Properties predicted by machine learning for materials that may not exist (not calculations):

With ML-r2SCAN with HSE06's shift, we obtain for a-(SnO<sub>2</sub>)<sub>0.938</sub>(Al<sub>2</sub>O<sub>3</sub>)<sub>0.031</sub>(ZrO<sub>2</sub>)<sub>0.031</sub> (remark: a learned potential made the glass; this method failed a lab check) a predicted E<sub>Tauc</sub> of 2.35 eV.
With ML-r2SCAN with HSE06's shift, we obtain for a-(Ta<sub>2</sub>O<sub>5</sub>)<sub>0.278</sub>(La<sub>2</sub>O<sub>3</sub>)<sub>0.226</sub>(ZrO<sub>2</sub>)<sub>0.286</sub>(HfO<sub>2</sub>)<sub>0.211</sub> (remark: a learned potential made the glass; this method failed a lab check) a predicted E<sub>Tauc</sub> of 5.02 eV.
With ML-r2SCAN with HSE06's shift, we obtain for a-Al<sub>0.56</sub>Si<sub>0.33</sub>Hf<sub>0.11</sub>O<sub>0.738</sub>N<sub>0.655</sub> (remark: a learned potential made the glass; this method failed a lab check) a predicted E<sub>Tauc</sub> of 4.38 eV.
Calculations on a-(B<sub>2</sub>O<sub>3</sub>)<sub>0.409</sub>(ZnO)<sub>0.321</sub>(SiO<sub>2</sub>)<sub>0.219</sub>(Al<sub>2</sub>O<sub>3</sub>)<sub>0.051</sub> with ML-r2SCAN with HSE06's shift (remark: a learned potential made the glass; this method failed a lab check) yield a predicted E<sub>Tauc</sub> of 5.54 eV.
Calculations on amorphous Te77Hf15W8 oxide with ML-r2SCAN with HSE06's shift (remark: a learned potential made the glass; this method failed a lab check) yield a predicted E<sub>Tauc</sub> of 3.62 eV.
Calculations on amorphous As31Si8Se19S42 with ML-r2SCAN with HSE06's shift (remark: a learned potential made the glass; this method failed a lab check) yield a predicted E<sub>Tauc</sub> of 1.94 eV.
With ML-r2SCAN with HSE06's shift, we obtain for amorphous Hf47Sr38Y15 oxynitride with 24% N (remark: a learned potential made the glass; this method failed a lab check) a predicted E<sub>Tauc</sub> of 3.69 eV.
Calculations on amorphous La68Si22Ni10 oxynitride with 20% N with ML-r2SCAN with HSE06's shift (remark: a learned potential made the glass; this method failed a lab check) yield a predicted E<sub>Tauc</sub> of 3.66 eV.
With ML-r2SCAN with HSE06's shift, we obtain for a-(ZrO<sub>2</sub>)<sub>0.585</sub>(SiO<sub>2</sub>)<sub>0.351</sub>(Ta<sub>2</sub>O<sub>5</sub>)<sub>0.064</sub> (remark: a learned potential made the glass; this method failed a lab check) a predicted E<sub>Tauc</sub> of 5.21 eV.
With ML-r2SCAN with HSE06's shift, we obtain for a-Ta<sub>37</sub>La<sub>35</sub>S<sub>28</sub> (at.%) (remark: a learned potential made the glass; this method failed a lab check) a predicted E<sub>Tauc</sub> of 2.68 eV.
Calculations on a-Ga<sub>16</sub>Te<sub>31</sub>S<sub>53</sub> (at.%) with ML-r2SCAN with HSE06's shift (remark: a learned potential made the glass; this method failed a lab check) yield a predicted E<sub>Tauc</sub> of 0.80 eV.
Calculations on a-Si<sub>0.53</sub>La<sub>0.25</sub>Ca<sub>0.22</sub>O<sub>0.898</sub>N<sub>0.505</sub> with ML-r2SCAN with HSE06's shift (remark: a learned potential made the glass; this method failed a lab check) yield a predicted E<sub>Tauc</sub> of 4.44 eV.
Calculations on a-Al<sub>0.52</sub>Hf<sub>0.48</sub>O<sub>1.099</sub>N<sub>0.427</sub> with ML-r2SCAN with HSE06's shift (remark: a learned potential made the glass; this method failed a lab check) yield a predicted E<sub>Tauc</sub> of 4.11 eV.
Calculations on a-(TeO<sub>2</sub>)<sub>0.71</sub>(Bi<sub>2</sub>O<sub>3</sub>)<sub>0.183</sub>(WO<sub>3</sub>)<sub>0.107</sub> with ML-r2SCAN with HSE06's shift (remark: a learned potential made the glass; this method failed a lab check) yield a predicted E<sub>Tauc</sub> of 3.56 eV.
With ML-r2SCAN with HSE06's shift, we obtain for amorphous Te84Co8Zr8 oxide (remark: a learned potential made the glass; this method failed a lab check) a predicted E<sub>Tauc</sub> of 3.53 eV.
Calculations on a-Si<sub>0.72</sub>Te<sub>0.28</sub>O<sub>0.687</sub>N<sub>0.875</sub> with ML-r2SCAN with HSE06's shift (remark: a learned potential made the glass; this method failed a lab check) yield a predicted E<sub>Tauc</sub> of 3.18 eV.